# Surrogate-model predictions for known or invented materials (not first-principles results)

[ML-DFT-r2SCAN] B8Al4CN3 (P-3m1): shear modulus = 145 GPa
[ML-DFT-r2SCAN] TaZrW₄ (P4/mmm): plasma frequency = 6.09 eV
[ML-r²SCAN+rVV10] melt-quenched amorphous Si₀.₃₅Zr₀.₂₅La₀.₂₁Ba₀.₁₉O₁.₇ (remark: a learned potential made the glass): Young's modulus = 73 GPa
[ML-r²SCAN+rVV10 with HSE06 band edges] cubic NaCl(110) deposited on cubic CsCl(110), lattice match 2: valence offset (film less substrate) = -0.34 eV